# Properties predicted by machine learning (not first-principles results)

| crystal | theory | remark | result |
|---|---|---|---|
| P63/mmc Zr(10-10) on P63/m Si3N4(10-10) | ML-r2SCAN+rVV10 with HSE06 band edges | this method failed a lab check | electron barrier 3.1 eV |
| NbB2(11-20) on a Sr2PdO3(001) substrate | ML-r2SCAN+rVV10 | this method failed a lab check | work of separation 1.7 J/m² |